Please note that all values here are machine-learned estimates of the indicated method's results, not actual calculations or measurements. Some random noise has been added.

Note on a pair made of a substitutional Hf impurity and a substitutional Zr impurity in elemental silicon: complex binding energy for neutral pair from neutral constituents (energy released on pairing) with surrogate HSE06 hybrid DFT is about 2.42 eV.
The predicted binding energy E_b (neutral defects, energy released on pairing) for a copper interstitial next to substitutional vanadium in α-Ge, using surrogate HSE06 hybrid DFT, is 1.8 eV.
Density functional theory with surrogate r2SCAN meta-GGA puts the segregation energy (dopant energy at the best interface site minus that inside the semiconductor) for a substitutional germanium atom at an interface site in the TaMoN/Si(100) stack (remark: an idealized interface) at -0.2 eV.
As for interstitial Co neighboring interstitial S in zinc-blende ZnSe (F-43m), the pair binding energy for neutral defects (energy released on pairing) with surrogate HSE06 hybrid DFT comes out at 2.26 eV.
For ZrO₂(001) (baddeleyite type) coated with Ni(111), with an amount of hydrogen equivalent to 0.47 ML at the boundary (remark: not checked against measurements), the surrogate r2SCAN meta-GGA work of adhesion (energy per area to part the interface into relaxed surfaces, leaving the impurity where the energy is lower) is about 0.53 J/m².
Surrogate HSE06 hybrid DFT predicts the binding energy (positive if they attract) (between neutral defects) for the copper-iron pair (Cu_i–Fe_Ga) in gallium antimonide-I to be 0.93 eV.
Turning to a layer of Au(001) on a substrate of aluminium diboride-type ScB₂(101̄1) with fluorine impurities at 1.1e15 cm⁻² sandwiched between them (remark: this method has passed no lab check, and failed one on pairs that react), the surrogate r²SCAN+rVV10 relaxed work of separation (impurity left on the energetically preferred surface) amounts to about 0.4 J/m².
For one manganese atom in an interstitial position at the buried interface of PtAl₂-covered Si(110) (remark: an idealized interface), the surrogate r2SCAN meta-GGA dopant segregation energy (best interface site relative to the semiconductor interior, negative if the interface is preferred) is about -1.96 eV.
For the barium-silver pair (Ba_{Si}–Agᵢ) in zinc blende GeSi (chemically ordered alloy), the binding energy (positive if they attract) (between neutral defects) expected from surrogate HSE06 hybrid DFT is 2.5 eV.
Applied to selenium on the Si sublattice where AuZn meets Si(110) (remark: an idealized interface), surrogate r2SCAN meta-GGA gives the interfacial dopant segregation energy as about -2.1 eV.
Using surrogate HSE06 hybrid DFT, we find that the pairing energy (positive means attraction) for neutral pair from neutral constituents for the (S_{i}–Al_{i}) defect complex in silicon-I is about 0.8 eV.
As for Sn(100) in contact with HfO₂(001) (baddeleyite type) across an interface containing 3.8e14 atoms/cm² of boron (remark: not checked against measurements), the work of separation with surrogate r2SCAN meta-GGA comes out at about 0.5 J/m².
[surrogate HSE06 hybrid DFT] The binding energy (neutral pair from neutral constituents, energy released on pairing) for Si on the Te site paired with Ta on the Zn site in ZnTe (F-43m) is 2.92 eV.
For a Zr–Br defect pair (Zr_{Ge}–Br_{Ge}) in germanium, the binding energy of the complex (positive if bound) for neutral defects expected from surrogate HSE06 hybrid DFT is about 2.2 eV.
In this work, the association energy (neutral defects, positive if bound) for the hydrogen-zinc pair (H(Ge)–Znᵢ) in α-Ge at the surrogate HSE06 hybrid DFT level is 3.5 eV.
The value we adopt for the surrogate HSE06 hybrid DFT total vacancy-dopant binding energy of a complex of one vacancy and three Mg and one Ge on adjoining lattice sites in diamond cubic Si (Fd-3m) (remark: all defects neutral) is 5.87 eV.
Within the surrogate HSE06 hybrid DFT approximation, the E_b (energy cost of separating the pair) for neutral pair from neutral constituents for the silver–manganese complex (Ag_i–Mn_Si) in Si-I takes the value about 2.1 eV.
Here the E_bind (energy released on pairing) for neutral defects for the complex formed by substitutional vanadium on the Si site and Hf at an interstitial site in zinc-blende Si0.5Ge0.5 (ordered alloy) is given by surrogate HSE06 hybrid DFT as 1.80 eV.
